ML estimates for known or invented materials (not calculations).

We ran ML-r2SCAN+rVV10 on calcium hafnium lanthanum oxide glass (Ca0.43Hf0.42La0.15O1.495) (remark: a learned potential made the glass) and found that its density is 6.30 g/cm³.
We ran ML-SCAN on SnGaO4 [#113] and found that its energy of formation is -1.64 eV/atom.
When Bi5Zn2Sr5 [#12] is calculated with ML-r2SCAN+rVV10, the shear modulus is 19.8 GPa.
We ran ML-r2SCAN+rVV10 on Rb2P3Te6(131) [#12] and found that its surface energy is 0.23 J/m2.
When an As substitutional on Se in GeSe2 [#122] is calculated with ML-r2SCAN+rVV10 with HSE06 band edges (remark: further charges may be stable), the transition level above valence band (+1/0) is 0.40 eV.
We ran ML-r2SCAN on a neutral Fe vacancy in SmFeSi [P4/nmm] (Fe-rich) and found that its defect formation energy is 0.99 eV.
When AlGaSb (Al content 43.75%)/InPSb (Sb content 50%) (substrate: InP0.5Sb0.5(110)) is calculated with ML-HSE06+SOC (remark: this method failed a lab check), the hole barrier from the first layer into the second is 0.22 eV.
We ran ML-r2SCAN on Fe12CrGe3(110) [#221] and found that its work function is 4.21 eV.
We ran ML-HSE06 on YBO3 [#167] and found that its electronic permittivity is 3.05.
When PdNi2 [#164] is calculated with ML-r2SCAN (remark: without LO-TO splitting), the top optical phonon is 260 cm-1.
When Rb3Sb2Br6F3(0001) [#164] is calculated with ML-r2SCAN+rVV10, the surface energy is 0.15 J/m2.
We ran ML-r2SCAN on Rh3MgC [#221] and found that its phonon-limited resistivity at 300 K is 25.6 μΩ cm.
When SiTaLaON glass (20.9 at.% Si, 10.5 at.% Ta, 1.3 at.% La, 61.9 at.% O and 5.4 at.% N) is calculated with an ML model of a learned potential, the density is 4.04 g/cm³.
We ran ML-r2SCAN+rVV10 on AlZrSiSrON glass (16.8 at.% Al, 9.5 at.% Zr, 8.6 at.% Si, 8.2 at.% Sr, 31.9 at.% O and 25.1 at.% N) (remark: a learned potential made the glass) and found that its formation energy is -2.41 eV/atom.
When amorphous SiO2/HfO2 with a mixed-oxide dipole layer (75% Ce, 25% Gd) is calculated with ML-r2SCAN (remark: a learned potential made the glass; this method failed a lab check; the HfO2 is largely crystalline), the threshold shift is -0.478 V.
When a Sc3CoC4 contact to N-terminated diamond(100) is calculated with ML-r2SCAN with HSE06 band edges (remark: this method failed a lab check), the electron barrier is 3.44 eV.